Learned estimates of DFT results for known or invented materials (not simulated directly)

Q: What does ML-r2SCAN give for the a-SiO₂/a-HfO₂ interface with Ac–Y oxide interlayer (cation ratio 50:50) (remark: a learned potential made the glass; this method failed a lab check; the HfO2 is largely crystalline)?
A: The threshold shift is -0.519 V.

Task: estimate the ML-r2SCAN result for the a-SiO₂/a-HfO₂ interface with Na–Te oxide interlayer (cation ratio 50:50) (remark: a learned potential made the glass; this method failed a lab check; the HfO2 is largely crystalline).
Answer: threshold shift -1.220 V

Task: estimate the ML-r2SCAN result for amorphous SiO2/HfO2 with an oxide layer of 75% Be and 25% Eu (remark: a learned potential made the glass; this method failed a lab check; the HfO2 is largely crystalline).
Answer: threshold shift -0.065 V

Task: estimate the ML-r2SCAN result for amorphous SiO2/HfO2 with an oxide layer of 75% In and 25% Cs (remark: a learned potential made the glass; this method failed a lab check; the HfO2 is largely crystalline).
Answer: threshold shift -0.736 V

Q: What does ML-r2SCAN give for amorphous SiO2/HfO2 with an oxide layer of 50% Ce and 50% Li (remark: a learned potential made the glass; this method failed a lab check; the HfO2 is largely crystalline)?
A: The threshold shift is -0.726 V.

Q: What does ML-r2SCAN give for the a-SiO₂/a-HfO₂ interface with B–Bi oxide interlayer (cation ratio 75:25) (remark: a learned potential made the glass; this method failed a lab check; the HfO2 is largely crystalline)?
A: The threshold shift is -0.454 V.

Q: What does ML-r2SCAN give for amorphous SiO2/HfO2 with an oxide layer of 75% Al and 25% Na (remark: a learned potential made the glass; this method failed a lab check; the HfO2 is largely crystalline)?
A: The threshold shift is -0.460 V.

Task: estimate the ML-r2SCAN result for the a-SiO₂/a-HfO₂ interface with Ag–Ta oxide interlayer (cation ratio 75:25) (remark: a learned potential made the glass; this method failed a lab check; the HfO2 is largely crystalline).
Answer: threshold shift -0.857 V

Task: estimate the ML-r2SCAN result for amorphous SiO2/HfO2 with an oxide layer of 75% Ti and 25% Ac (remark: a learned potential made the glass; this method failed a lab check; the HfO2 is largely crystalline).
Answer: threshold shift -0.238 V

Q: What does ML-r2SCAN give for amorphous SiO2/HfO2 with an oxide layer of 75% Ce and 25% Ca (remark: a learned potential made the glass; this method failed a lab check; the HfO2 is largely crystalline)?
A: The threshold shift is -0.546 V.

Q: What does ML-r2SCAN give for the a-SiO₂/a-HfO₂ interface with Ta–Li oxide interlayer (cation ratio 50:50) (remark: a learned potential made the glass; this method failed a lab check; the HfO2 is largely crystalline)?
A: The threshold shift is -0.643 V.

Q: What does ML-r2SCAN give for amorphous SiO2/HfO2 with an oxide layer of 50% In and 50% Ho (remark: a learned potential made the glass; this method failed a lab check; the HfO2 is largely crystalline)?
A: The threshold shift is -0.222 V.

Task: estimate the ML-r2SCAN result for amorphous SiO2/HfO2 with an oxide layer of 75% Bi and 25% Sn (remark: a learned potential made the glass; this method failed a lab check; the HfO2 is largely crystalline).
Answer: threshold shift -0.538 V

Task: estimate the ML-r2SCAN result for the a-SiO₂/a-HfO₂ interface with C–Ti oxide interlayer (cation ratio 75:25) (remark: a learned potential made the glass; this method failed a lab check; the HfO2 is largely crystalline).
Answer: threshold shift -0.407 V

Task: estimate the ML-r2SCAN result for a-SiO₂/a-HfO₂ (Sc oxide layer, 10.9×10¹⁴ cations cm⁻²) (remark: a learned potential made the glass; this method failed a lab check; the HfO2 is largely crystalline).
Answer: threshold shift -0.118 V

Q: What does ML-r2SCAN give for the a-SiO₂/a-HfO₂ interface with Ra–Dy oxide interlayer (cation ratio 75:25) (remark: a learned potential made the glass; this method failed a lab check; the HfO2 is largely crystalline)?
A: The threshold shift is -0.944 V.

Q: What does ML-r2SCAN give for amorphous SiO2/HfO2 with an oxide layer of 50% Be and 50% Ce (remark: a learned potential made the glass; this method failed a lab check; the HfO2 is largely crystalline)?
A: The threshold shift is -0.318 V.

Q: What does ML-r2SCAN give for amorphous SiO2/HfO2 with an oxide layer of 50% Nb and 50% P (remark: a learned potential made the glass; this method failed a lab check; the HfO2 is largely crystalline)?
A: The threshold shift is -0.383 V.

Q: What does ML-r2SCAN give for the a-SiO₂/a-HfO₂ interface with Ba–Rb oxide interlayer (cation ratio 50:50) (remark: a learned potential made the glass; this method failed a lab check; the HfO2 is largely crystalline)?
A: The threshold shift is -1.798 V.

Task: estimate the ML-r2SCAN result for the a-SiO₂/a-HfO₂ interface with Sn–Ta oxide interlayer (cation ratio 75:25) (remark: a learned potential made the glass; this method failed a lab check; the HfO2 is largely crystalline).
Answer: threshold shift -0.092 V

Q: What does ML-r2SCAN give for amorphous SiO2/HfO2 with an oxide layer of 50% Mo and 50% Ta (remark: a learned potential made the glass; this method failed a lab check; the HfO2 is largely crystalline)?
A: The threshold shift is -0.286 V.

Q: What does ML-r2SCAN give for the a-SiO₂/a-HfO₂ interface with Ge–Sm oxide interlayer (cation ratio 50:50) (remark: a learned potential made the glass; this method failed a lab check; the HfO2 is largely crystalline)?
A: The threshold shift is -0.263 V.

Task: estimate the ML-r2SCAN result for amorphous SiO2/HfO2 with an oxide layer of 50% Lu and 50% Sr (remark: a learned potential made the glass; this method failed a lab check; the HfO2 is largely crystalline).
Answer: threshold shift -0.751 V

Task: estimate the ML-r2SCAN result for the a-SiO₂/a-HfO₂ interface with V–Pm oxide interlayer (cation ratio 75:25) (remark: a learned potential made the glass; this method failed a lab check; the HfO2 is largely crystalline).
Answer: threshold shift -0.276 V